Surrogate-model predictions

surrogate r2SCAN+rVV10 predicts that C49 HfGe₂(010) on top of rhombohedral Al₂O₃(11-23) (remark: this method failed a lab check: work of separation) has an ideal work of separation of 1.64 J/m².
surrogate r2SCAN+rVV10 predicts that CrSi2-type NbGe₂(0001) on top of trigonal Mg₃Sb₂(01-11) (remark: this method failed a lab check: work of separation) has an ideal work of separation of 1.12 J/m².
surrogate r2SCAN+rVV10 predicts that hexagonal MgB₂(10-10) on top of tetragonal CuInSe₂(110) (remark: this method failed a lab check: work of separation) has an ideal work of separation of 1.49 J/m².
surrogate r2SCAN+rVV10 predicts that Im-3m Nb(110) on Fm-3m PtSn2(111) has an ideal work of separation of 2.44 J/m².
surrogate r2SCAN+rVV10 gives tetragonal MoSi₂(110) on top of CsCl-type TiRe(110) an ideal work of separation of 5.2 J/m².
surrogate r2SCAN+rVV10 gives orthorhombic ScGe(010) on top of tetragonal NbP(001) an ideal work of separation of 2.94 J/m².
surrogate r2SCAN+rVV10 predicts that tetragonal FePd(001) on top of cubic SrSe(100) (remark: this method failed a lab check: work of separation) has an ideal work of separation of 1.19 J/m².
surrogate r2SCAN+rVV10 gives P63/mcm Sc5Ge3(0001) on P6/mmm TaB2(0001) an ideal work of separation of 3.59 J/m².